Estimated by a model fitted to DFT

| Crystal | Functional | Remark | Work of separation W$_{sep}$ [J m-2] |
|---|---|---|---|
| α-Ga (100) on ζ-Fe2N-type W$_2$C (010) | ML-estimated r2SCAN+rVV10 | - | 3.45 |
| F-43m LiZnP(110) on P-4m2 AlInAs2(112) [zincblende (110)] | ML-estimated r2SCAN+rVV10 | - | 1.48 |
| trigonal CaMg$_2$Bi$_2$ (0001) on rhombohedral Ba$_2$NF (0001) | ML-estimated r2SCAN+rVV10 | - | 0.91 |
| inverse perovskite Ti$_3$InN (110) on tetragonal Sn (100) | ML-estimated r2SCAN+rVV10 | - | 3.07 |
| P2/c YTaO4(11-1) on Fm-3m KCl(110) | ML-estimated r2SCAN+rVV10 | - | 0.5 |
| tetragonal CoPt (001) on orthorhombic K$_2$Se$_3$ (010) | ML-estimated r2SCAN+rVV10 | this method failed a lab check: work of separation | 2.62 |
| trigonal TiTe$_2$ (0001) on body-centered cubic W (100) | ML-estimated r2SCAN+rVV10 | - | 2.24 |
| orthorhombic KO (111) on rhombohedral Ga$_2$O$_3$ (01$\bar{1}$2) | ML-estimated r2SCAN+rVV10 | - | 0.57 |
| P63/mmc Zr(10-10) on I4/mcm Ir3Si(101) | ML-estimated r2SCAN+rVV10 | - | 5.48 |
| Pnma TiSi(001) on P-1 Te3SeO8(001) | ML-estimated r2SCAN+rVV10 | this method failed a lab check: work of separation | 1.08 |
| hexagonal Hf (10$\bar{1}$0) on orthorhombic LaBO$_3$ (100) | ML-estimated r2SCAN+rVV10 | this method failed a lab check: work of separation | 1.8 |
| anti-ThCr2Si2-type Gd$_2$BiO$_2$ (101) on cubic CoAl (100) | ML-estimated r2SCAN+rVV10 | - | 2.62 |